MgSrV (C2/m, #12) was studied in ML-DFT-r2SCAN, where its square root of the mean-square Fermi velocity equals 3.0 ×10⁵ m/s.

Within ML-DFT-r2SCAN, Ag<sub>6</sub>Ba<sub>12</sub>Hf (Im-3, #204) is found to have a square root of the mean-square Fermi velocity of 1.9 ×10⁵ m/s.

Sc2Au3P4 (Cmce) was studied in ML-DFT-r2SCAN, where its square root of the mean-square Fermi velocity equals 5.5 ×10⁵ m/s.

AlIn<sub>3</sub>Lu<sub>2</sub>P<sub>5</sub>Sb (Amm2, #38) was studied in ML-r2SCAN+rVV10, where its square root of the mean-square Fermi velocity equals 6.3 ×10⁵ m/s.

Sr2Ni2Sn (Fdd2) was studied in ML-DFT-r2SCAN, where its square root of the mean-square Fermi velocity equals 2.2 ×10⁵ m/s.

CFe<sub>2</sub>Hf<sub>2</sub>NP<sub>4</sub>Sr<sub>4</sub> (Fmmm, #69) was studied in ML-DFT-r2SCAN, where its square root of the mean-square Fermi velocity equals 2.4 ×10⁵ m/s.

Within ML-r2SCAN+rVV10, Ba<sub>4</sub>PS<sub>2</sub> (Cmcm, #63) is found to have a square root of the mean-square Fermi velocity of 1.8 ×10⁵ m/s.

Within ML-DFT-r2SCAN, Al<sub>5</sub>W<sub>3</sub>Y<sub>2</sub> (Ibam, #72) is found to have a square root of the mean-square Fermi velocity of 2.8 ×10⁵ m/s.

Zr2Ni9Sb (P4/mmm) was studied in ML-DFT-r2SCAN, where its square root of the mean-square Fermi velocity equals 2.5 ×10⁵ m/s.

Within ML-DFT-r2SCAN, Co<sub>8</sub>IrNi<sub>2</sub>Pt (P2/m, #10) is found to have a square root of the mean-square Fermi velocity of 3.8 ×10⁵ m/s.

Within ML-DFT-r2SCAN, Er1 Fe9 Nb2 (R-3m) is found to have a square root of the mean-square Fermi velocity of 2.6 ×10⁵ m/s.

Within ML-DFT-r2SCAN, N<sub>5</sub>TiZr<sub>4</sub> (R-3m, #166) is found to have a square root of the mean-square Fermi velocity of 8 ×10⁵ m/s.